Surrogate-model predictions.

Task: estimate the ML-r2SCAN+rVV10 result for amorphous germanium-antimony-tellurium (16 at.% Ge, 23 at.% Sb and 61 at.% Te) (remark: a learned potential made the glass).
Answer: density 5.71 g/cm³

Task: estimate the ML model of a learned potential result for amorphous gallium-arsenic-selenium (13 at.% Ga, 38 at.% As and 49 at.% Se).
Answer: density 4.47 g/cm³

Task: estimate the ML-r2SCAN result for Ru₃Nb on an a-Al₂O₃ substrate (remark: a learned potential made the glass; this method failed a lab check).
Answer: effective work function 4.32 eV

Q: What does ML-r2SCAN give for Ru₃Ti on an a-Al₂O₃ substrate, with 4.5 interfacial O atoms per nm² (remark: a learned potential made the glass)?
A: The unrelaxed work of separation is 2.54 J/m².